a-B2O3-BaO-TiO2 (39 mol% TiO2 and 22 mol% B2O3, balance BaO) | ML-r2SCAN with HSE06's shift (remark: a learned potential made the glass; this method failed a lab check) | estimated Tauc gap energy E_T 4.5 eV
a-Te75In13Hf12 | ML-r2SCAN with HSE06's shift (remark: a learned potential made the glass; this method failed a lab check) | estimated Tauc gap energy E_T 0.9 eV
amorphous ZnO-doped SiO2 (15 mol% ZnO) | ML-r2SCAN with HSE06's shift (remark: a learned potential made the glass; this method failed a lab check) | estimated Tauc gap energy E_T 5.5 eV
a-ZrO2-TeO2-TiO2-Nb2O5 (36.7 mol% TeO2, 14.3 mol% TiO2 and 2 mol% Nb2O5, balance ZrO2) | ML-r2SCAN with HSE06's shift (remark: a learned potential made the glass; this method failed a lab check) | estimated Tauc gap energy E_T 3.9 eV
a-Ta2O5-Sc2O3 (32 mol% Sc2O3, balance Ta2O5) | ML-r2SCAN with HSE06's shift (remark: a learned potential made the glass; this method failed a lab check) | estimated Tauc gap energy E_T 4.8 eV
amorphous S oxynitride with 19% N | ML-r2SCAN with HSE06's shift (remark: a learned potential made the glass; this method failed a lab check) | estimated Tauc gap energy E_T 4.7 eV
a-Si0.86Ba0.14O1.45N0.28 | ML-r2SCAN with HSE06's shift (remark: a learned potential made the glass; this method failed a lab check) | estimated Tauc gap energy E_T 5.7 eV
a-SnO2-Ga2O3-SiO2 (24.8 mol% SiO2 and 24.2 mol% Ga2O3, balance SnO2) | ML-r2SCAN with HSE06's shift (remark: a learned potential made the glass; this method failed a lab check) | estimated Tauc gap energy E_T 3.0 eV
amorphous Si97P3 oxide | ML-r2SCAN with HSE06's shift (remark: a learned potential made the glass; this method failed a lab check) | estimated Tauc gap energy E_T 8.1 eV
a-Se48Ge37Sn15 | ML-r2SCAN with HSE06's shift (remark: a learned potential made the glass; this method failed a lab check) | estimated Tauc gap energy E_T 0.8 eV
a-Si0.69Ca0.31O1.43N0.18 | ML-r2SCAN with HSE06's shift (remark: a learned potential made the glass; this method failed a lab check) | estimated Tauc gap energy E_T 6.0 eV
amorphous Zr52Cr48 oxide | ML-r2SCAN with HSE06's shift (remark: a learned potential made the glass; this method failed a lab check) | estimated Tauc gap energy E_T 3.8 eV
a-B2O3-Bi2O3 (42 mol% Bi2O3, balance B2O3) | ML-r2SCAN with HSE06's shift (remark: a learned potential made the glass; this method failed a lab check) | estimated Tauc gap energy E_T 4.1 eV
a-HfO2-ZnO (44 mol% ZnO, balance HfO2) | ML-r2SCAN with HSE06's shift (remark: a learned potential made the glass; this method failed a lab check) | estimated Tauc gap energy E_T 4.6 eV
amorphous Ge27As20Se46S7 | ML-r2SCAN with HSE06's shift (remark: a learned potential made the glass; this method failed a lab check) | estimated Tauc gap energy E_T 1.4 eV
amorphous Se53Bi47 oxide | ML-r2SCAN with HSE06's shift (remark: a learned potential made the glass; this method failed a lab check) | estimated Tauc gap energy E_T 4.0 eV
a-As51Te33Ge16 | ML-r2SCAN with HSE06's shift (remark: a learned potential made the glass; this method failed a lab check) | estimated Tauc gap energy E_T 0.7 eV
a-HfO2-ZnO-SrO (19 mol% ZnO and 17 mol% SrO, balance HfO2) | ML-r2SCAN with HSE06's shift (remark: a learned potential made the glass; this method failed a lab check) | estimated Tauc gap energy E_T 5.2 eV
a-Al2O3-CaO-Ta2O5-Y2O3 (36.1 mol% CaO, 13.9 mol% Ta2O5 and 13.1 mol% Y2O3, balance Al2O3) | ML-r2SCAN with HSE06's shift (remark: a learned potential made the glass; this method failed a lab check) | estimated Tauc gap energy E_T 5.4 eV
a-HfO2-Al2O3-SiO2 (25.7 mol% SiO2 and 17 mol% Al2O3, balance HfO2) | ML-r2SCAN with HSE06's shift (remark: a learned potential made the glass; this method failed a lab check) | estimated Tauc gap energy E_T 5.8 eV
a-SiO2-ZnO (45 mol% ZnO, balance SiO2) | ML-r2SCAN with HSE06's shift (remark: a learned potential made the glass; this method failed a lab check) | estimated Tauc gap energy E_T 4.3 eV
a-Se51Sb27As15Si7 | ML-r2SCAN with HSE06's shift (remark: a learned potential made the glass; this method failed a lab check) | estimated Tauc gap energy E_T 1.3 eV
a-Si0.4Ba0.36Zr0.24O1.21N0.28 | ML-r2SCAN with HSE06's shift (remark: a learned potential made the glass; this method failed a lab check) | estimated Tauc gap energy E_T 4.2 eV
amorphous TiO2-doped La2O3 (16.5 mol% TiO2) | ML-r2SCAN with HSE06's shift (remark: a learned potential made the glass; this method failed a lab check) | estimated Tauc gap energy E_T 4.7 eV